README: all listed values are machine-learned estimates of what the stated method would give and should not be cited as calculations or measurements. Some random noise has been added.

Based on estimated hybrid DFT (HSE06), the complex binding energy for neutral defects (positive means attraction) for the Na-Ti pair (Na$_{\mathrm{i}}$–Ti$_{\mathrm{i}}$) in Ge is estimated at about 0.73 eV.
In the estimated hybrid DFT (HSE06) description of Mg on Ge's site next to Se on Ge's site in zinc-blende SiGe (F-43m, an ordered alloy), the association energy (energy cost of separating the pair) for neutral defects is 2.0 eV.
The table lists the estimated hybrid DFT (HSE06) attachment energy (one extra neutral interstitial joining a neutral cluster, positive if bound) for a vacancy whose nearest neighbours include one B in silicon after capturing the O_i defect as 2.4 eV.
Q: What is the estimated hybrid DFT (HSE06) binding energy (positive if they attract) (between neutral defects) for a nearest-neighbor B_Ge–Ta_i pair in zinc-blende SiGe (F-43m, ordered arrangement of the alloy atoms)? A: 1.6 eV.
Estimated hybrid DFT (HSE06) | Ba on Si's site next to interstitial B in zinc-blende SiGe (F-43m, an ordered alloy) | binding energy (positive if they attract) (between neutral defects) | 2.8 eV
For reference, the estimated hybrid DFT (HSE06) binding energy of the added interstitial for one Na atom in an interstitial position added to a dopant-vacancy complex of composition SeV in α-Ge (remark: all defects neutral) is about 1.6 eV.
The binding energy (positive if they attract) (between neutral defects) obtained with estimated hybrid DFT (HSE06) for the Cd-Na pair (Cd_Ge–Na_i) in diamond-cubic Ge (Fd-3m, cubic) is about 1.4 eV.
